Ga(010) on BN(0001) (layered boron nitride structure) by ML-r2SCAN+rVV10 (remark: this method failed a lab check) → work of separation 0.28 J m⁻²